# ML estimates

CsBrI3 [I4/mmm]
functional: ML-r2SCAN+rVV10 and r2SCAN
sum of IR intensities: 463 km/mol

NaCl (110) grown on hexagonal BN (0001)
functional: ML-r2SCAN+rVV10
minimum distance across the interface d_min: 3.18 Å